All results below come from a machine-learned surrogate that estimates what the named method would give; none is a calculation or measurement. Some random noise has been added.

Based on ML-HSE06, the association energy (energy released on pairing, with all species neutral) for As at a site normally held by O next to an interstitial Mo atom in quartz-type GeO2 is estimated at about 3.1 eV.
The predicted binding energy (drop in energy from two distant neutral defects to one neutral pair) for Bi substituting for O directly beside an interstitial Cu atom in TiO2 (I41/amd), using ML-HSE06, is 2.0 eV.
According to ML-HSE06, the binding energy (energy released when two neutral defects form a neutral pair) for the nearest-neighbour pair of S at a site normally held by O and an extra Cr atom between lattice sites in orthorhombic Si2N2O equals about 0.4 eV.
For a system consisting of amorphous Al2Mg2O5 on Si(001) with interstitial Li at the interface (remark: an idealized interface; a learned potential made the glass), the ML-r2SCAN best-site segregation energy is about -0.8 eV.
Turning to an interstitial Nb atom at the junction of Ru2Si and SiGe(001) (remark: an idealized interface), the ML-r2SCAN segregation energy per dopant atom amounts to -1.2 eV.
Note on an interstitial Ru atom at the interface between PdGe and Ge(001) (remark: an idealized interface): dopant segregation energy (positive if the dopant prefers the semiconductor interior to every interface site) with ML-r2SCAN is -2.3 eV.
Density functional theory with ML-r2SCAN puts the best-site segregation energy for interstitial Cr at the interface between Ag (fcc) and Si(110) (remark: an idealized interface) at -1.5 eV.
For the binding energy (neutral pair relative to its separate neutral parts, positive if bound) of a vacancy left by a missing P atom and Sb substituting for In on neighbouring sites in InP, ML-HSE06 yields about 2.1 eV.
Method: ML-HSE06; property: interstitial-to-cluster binding energy; structure: the defect in germanium made by adding one Pd atom in an interstitial position to a monovacancy with two Te substituted in its first shell (remark: all defects neutral); value: 2.4 eV.
[ML-r2SCAN] The interface segregation energy (referenced to the dopant inside the semiconductor, negative if the best interface site attracts it) for the Co_i defect in the interfacial region of ErZn12/SiGe(110) (remark: an idealized interface) is -1.3 eV.
If you need the relaxed work of adhesion for the Pt(001)/PtCoO2(11-20) (delafossite structure) interface with 10.4 Ti atoms per square nanometre (remark: this method has passed no lab check, and failed one on pairs that react), ML-r2SCAN+rVV10 gives 4.60 J/m2.
When the vacancy-dopant cluster Sn3MgV in germanium is treated with ML-HSE06, the total complex binding energy (summed formation energies of the neutral constituents minus that of the neutral cluster) is 3.3 eV.
The association energy (energy released on pairing, with all species neutral) obtained with ML-HSE06 for interstitial Cl in the first coordination shell of Cd at a site normally held by Si in silicon is 1.2 eV.
The ML-HSE06 number for the neutral-pair binding energy of the nearest-neighbour pair of an extra Al atom between lattice sites and Br at a site normally held by As in BAs is about 1.0 eV.
According to ML-HSE06, the binding energy (cost of moving the two defects far apart, all species neutral) for the nearest-neighbour pair of Ni at an interstitial site and the Sb_N substitutional defect in wurtzite AlN equals 1.4 eV.
The predicted binding energy (drop in energy from two distant neutral defects to one neutral pair) for a defect pair in monolayer MoS2 with the Bi-on-S substitution next to C substituting for Mo, using ML-HSE06, is 1.72 eV.
Property: relaxed separation work (lower of the values for leaving the impurity on the film or on the substrate); system: RuAl(110) deposited over 5.4 atoms of O per square nanometre on tungsten carbide-type MoC(10-10) (remark: this method has passed no lab check, and failed one on pairs that react); ML-r2SCAN+rVV10 value: 2.1 J/m².
The short answer is that the ML-HSE06 binding energy (energy released when two neutral defects form a neutral pair) for the first-neighbour pair formed by the Nb_i defect and an interstitial Mo atom in bulk hexagonal BN is 1.79 eV.
